Estimated by a model fitted to DFT

Compound & Symmetry & System & Theory & Result \\
\hline
α-Al2O3 & - & C-on-O substitution with K at an interstitial site as its nearest neighbour & ML-predicted HSE06 & binding energy at E_F = the conduction band's bottom 0.99 eV \\
silicon & - & complex of a Bi atom occupying a Si site and a Li_i interstitial & ML-predicted HSE06 & complex binding energy with E_F at the conduction band's bottom 0.18 eV \\
polar orthorhombic HfO2 & Pca21 & single F interstitial paired with Mg substituting for Hf at nearest-neighbour distance & estimated HSE06 & binding energy (positive if they attract) (Mg_Hf(-2) + F_i(-1) → Mg_Hf–F_i(-3)) 0.05 eV \\